ML-r2SCAN+rVV10 with HSE06 band edges predicts that a hexagonal BaAgP (10-10)/tetragonal LaOCl (001) stack has a valence-band offset (film minus the substrate) of 4.49 eV.

ML-r2SCAN+rVV10 with HSE06 band edges gives an orthorhombic Sr2Ta2O7 (010)/tetragonal Cu2CdSnS4 (103) stack a valence-band offset (film minus the substrate) of -2.29 eV.

ML-r2SCAN+rVV10 with HSE06 band edges predicts that F-43m InAs(110) on Ibam Ba2ZnBi2(010) has a valence-band offset (film minus the substrate) of -0.89 eV.

ML-r2SCAN+rVV10 with HSE06 band edges gives P63/mmc GaS(0001) on R-3m RbLuSe2(0001) a valence-band offset (film minus the substrate) of -2.05 eV.

ML-r2SCAN+rVV10 with HSE06 band edges gives an orthorhombic SnS (100)/tetragonal ZnSnP2 (110) stack a valence-band offset (film minus the substrate) of 0.10 eV.

ML-r2SCAN+rVV10 with HSE06 band edges predicts that a cubic BaTe (100)/rhombohedral RbErO2 (10-14) stack (remark: 4f levels left out) has a valence-band offset (film minus the substrate) of 1.37 eV.

ML-r2SCAN+rVV10 with HSE06 band edges predicts that a trigonal La2O3 (0001)/tetragonal KAlF4 (001) stack has a valence-band offset (film minus the substrate) of 2.09 eV.

ML-r2SCAN+rVV10 with HSE06 band edges predicts that a rhombohedral InSe (0001)/cubic GaN (100) stack has a valence-band offset (film minus the substrate) of 1.24 eV.

ML-r2SCAN+rVV10 with HSE06 band edges gives P-3m1 ZrS2(0001) on P63mc ZnO(11-20) a valence-band offset (film minus the substrate) of -0.16 eV.

ML-r2SCAN+rVV10 with HSE06 band edges predicts that a hexagonal Al5C3N (0001)/monoclinic MgV2O6 (001) stack has a valence-band offset (film minus the substrate) of 2.71 eV.

ML-r2SCAN+rVV10 with HSE06 band edges predicts that a rhombohedral RbLaSe2 (0001)/rhombohedral Ba2PCl (0001) stack has a valence-band offset (film minus the substrate) of 0.59 eV.

ML-r2SCAN+rVV10 with HSE06 band edges gives a rhombohedral Bi2Se3 (0001)/hexagonal WSe2 (0001) stack a valence-band offset (film minus the substrate) of -0.68 eV.

ML-r2SCAN+rVV10 with HSE06 band edges predicts that an orthorhombic Sr2PdO3 (001)/orthorhombic RuGa2 (001) stack has a valence-band offset (film minus the substrate) of -1.66 eV.

ML-r2SCAN+rVV10 with HSE06 band edges gives P-4m2 AlInP2(100) [zincblende (110)] on Fd-3m La2Hf2O7(110) a valence-band offset (film minus the substrate) of 2.62 eV.

ML-r2SCAN+rVV10 with HSE06 band edges predicts that a t-ZrO2 (100)/trigonal BaMg2Sb2 (0001) stack, lattice match 2 has a valence-band offset (film minus the substrate) of -4.08 eV.

ML-r2SCAN+rVV10 with HSE06 band edges gives a cubic ZnS (111)A/NaCl-type LiI (111) stack a valence-band offset (film minus the substrate) of 0.00 eV.

ML-r2SCAN+rVV10 with HSE06 band edges gives P-421m BaSe3(001) on I-4 ZnAl2Te4(100) a valence-band offset (film minus the substrate) of -0.46 eV.

ML-r2SCAN+rVV10 with HSE06 band edges gives a rhombohedral LiTaO3 (11-20)/orthorhombic SnS (100) stack a valence-band offset (film minus the substrate) of -3.85 eV.

ML-r2SCAN+rVV10 with HSE06 band edges predicts that an orthorhombic Sb2Se3 (101)/h-YInO3 (10-10) stack has a valence-band offset (film minus the substrate) of 1.80 eV.

ML-r2SCAN+rVV10 with HSE06 band edges gives a tetragonal AgAlS2 (110)/cubic Cu3NbS4 (100) stack a valence-band offset (film minus the substrate) of -0.59 eV.

ML-r2SCAN+rVV10 with HSE06 band edges predicts that a tetragonal PrSF (001)/tetragonal Bi2O2Te (103) stack (remark: 4f levels left out) has a valence-band offset (film minus the substrate) of -1.56 eV.

ML-r2SCAN+rVV10 with HSE06 band edges predicts that a rhombohedral LaAlO3 (01-12)/cubic SrO (100) stack has a valence-band offset (film minus the substrate) of 0.13 eV.

ML-r2SCAN+rVV10 with HSE06 band edges predicts that a tetragonal AlGaAs2 (001) [zincblende (100)]/monoclinic BaTi2O5 (10-1) stack has a valence-band offset (film minus the substrate) of 2.80 eV.

ML-r2SCAN+rVV10 with HSE06 band edges gives an orthorhombic BaCu2S2 (100)/tetragonal Sr2TiO4 (001) stack a valence-band offset (film minus the substrate) of 1.97 eV.

ML-r2SCAN+rVV10 with HSE06 band edges predicts that a tetragonal BaTiO3 (110)/cubic CuI (110) stack has a valence-band offset (film minus the substrate) of -2.51 eV.

ML-r2SCAN+rVV10 with HSE06 band edges gives P-31m CaSb2O6(10-11) on Cmcm TlI(010) a valence-band offset (film minus the substrate) of -2.91 eV.

ML-r2SCAN+rVV10 with HSE06 band edges predicts that a hexagonal MgTe (10-10)/orthorhombic CsS (010) stack has a valence-band offset (film minus the substrate) of -0.34 eV.

ML-r2SCAN+rVV10 with HSE06 band edges gives a monoclinic ZrSe3 (001)/cubic SrTiO3 (100) stack a valence-band offset (film minus the substrate) of 0.64 eV.

ML-r2SCAN+rVV10 with HSE06 band edges predicts that an orthorhombic SrH2 (001)/sodalite-type Ca4Al6O13 (100) stack has a valence-band offset (film minus the substrate) of 2.04 eV.

ML-r2SCAN+rVV10 with HSE06 band edges gives a hexagonal ZnO (10-10)/tetragonal SrWO4 (001) stack a valence-band offset (film minus the substrate) of 1.56 eV.

ML-r2SCAN+rVV10 with HSE06 band edges gives a SiC (110) [F-43m]/hexagonal Si3N4 (11-20) stack a valence-band offset (film minus the substrate) of 0.99 eV.

ML-r2SCAN+rVV10 with HSE06 band edges predicts that Pnnm OsP2(001) on F-43m GaSb(110) has a valence-band offset (film minus the substrate) of -0.47 eV.